compound	space group	case	theory	remark	result
As19Nb37Te44 glass	-	-	ML-r2SCAN+rVV10	a learned potential made the glass	mass density ρm 6.04 g/cm3
a-Nb0.5Zr0.5O1.37N0.59 in contact with GaN	-	-	ML-r2SCAN with hybrid band edges	a learned potential made the glass; this method failed a lab check	electron tunneling barrier 0.18 eV
CrZrHfAs2O10	P-3m1	-	ML-r2SCAN+rVV10	-	predicted energy band gap 1.16 eV
amorphous Sb21As16Se63	-	-	ML-r2SCAN+D3	a learned potential made the glass	formation energy per atom -0.09 eV/atom
hexagonal TiB2(10-12)/rhombohedral InF3(01-12), coincidence cell 2	-	-	ML-r2SCAN+rVV10 with HSE06 band edges	this method failed a lab check	Schottky barrier to the conduction band 0.28 eV
SrBa2TeO6	R-3	potassium at the barium position (KBa)	ML-DD-RSH-CAM	further charges may be stable	ε(0/-) − Ev 1.87 eV
GaRh2Ce2	Fdd2	-	ML-DFT-r2SCAN	-	predicted energy band gap 0.00 eV
FeNiGe	P-3m1	-	ML-DFT-r2SCAN	-	free-carrier plasma frequency 4.16 eV